formula	space group	case	theory	remark	result
AgVO3·H2O	Pnma, no. 62	point defect Hf_V, at the defect's most favorable μ limit	ML-r²SCAN+rVV10 with HSE06 band edges	further charges may be stable	formation energy for E_F in the middle of the band gap 2.00 eV
TaN(10-11) (P-62m) on YRh2(111) (Fd-3m)	-	-	ML-r²SCAN+rVV10	this method failed a lab check	separation work 3.40 J m⁻²
La2AgMg	P4/mmm	-	ML-r2SCAN	-	bulk modulus B_0 41.5 GPa
BaO-terminated BaZrO3(001) with a Cd(0001) overlayer	-	-	ML-r²SCAN+rVV10	this method failed a lab check	ideal work of separation (W_sep) 0.60 J m⁻²
TbScO3	Pnma	-	ML-HSE06, on the structure from r²SCAN	-	high-frequency dielectric constant 4.11
K2CaCr2O8 (10-14) surface	R-3m, no. 166	from the bulk band edges	ML-r2SCAN	-	ionization potential (IP) 7.23 eV
YFe2S4	C2/m	-	ML-HSE06	-	electron effective mass 2.07 m₀
BiZnO3	R3	(02-21) surface	ML-r²SCAN+rVV10	-	ionization potential (IP) 5.72 eV